Surrogate-model predictions for real and hypothetical materials:

| crystal | symmetry | system | functional | remark | (0/-) thermodynamic transition level above the valence band edge [eV] |
|---|---|---|---|---|---|
| Mg₇Hg₈ZnO₁₆ | C2/m, monoclinic | Li on the Zn site | ML-HSE06 | further charges may be stable | 0.32 |